Surrogate-model predictions

ML-r2SCAN+rVV10 predicts that Fm-3m NiSi2(111) on P63/mmc Ru(10-10) has a work of separation of 4.05 J/m². ML-r2SCAN+rVV10 predicts that P6_3/mmc Ti3Al (10-10) on a C2/m TaSb2 (20-1) substrate has a work of separation of 2.99 J/m². ML-r2SCAN+rVV10 gives Fm-3m DyH2 (111) on a Pm-3m Sc3InN (111) substrate a work of separation of 2.11 J/m². ML-r2SCAN+rVV10 gives P6_3/mmc InSe (0001) on an I4/mmm Ba2ZnN2 (110) substrate a work of separation of 0.45 J/m². ML-r2SCAN+rVV10 predicts that Im-3m Fe (100) on a Pm-3m SrTiO3 (100) substrate (remark: this method failed a lab check: work of separation) has a work of separation of 3.09 J/m². ML-r2SCAN+rVV10 predicts that Pm-3m YPt3 (100) on a Fm-3m KH (100) substrate (remark: this method failed a lab check: work of separation) has a work of separation of 1.73 J/m². ML-r2SCAN+rVV10 predicts that Pnnm RuSb2(010) on P63mc InN(11-20) has a work of separation of 1.29 J/m². ML-r2SCAN+rVV10 gives Pm-3m HfRu (111) on a Pnma NiGe (101) substrate a work of separation of 4.1 J/m². ML-r2SCAN+rVV10 gives Pm-3m VRh3 (110) on a Fd-3m C (110) substrate (remark: this method failed a lab check: work of separation) a work of separation of 4.72 J/m². ML-r2SCAN+rVV10 gives Pm-3m ScAl3 (111) on a P6_3/mmc Ta4AlC3 (0001) substrate a work of separation of 3.78 J/m². ML-r2SCAN+rVV10 predicts that Cmc2_1 Cs2S3 (010) on a R-3m NaTmS2 (10-14) substrate has a work of separation of 0.4 J/m². ML-r2SCAN+rVV10 predicts that Pm-3m BaSnO3 (100) on a P4/nmm AgLaOS (102) substrate has a work of separation of 1.6 J/m².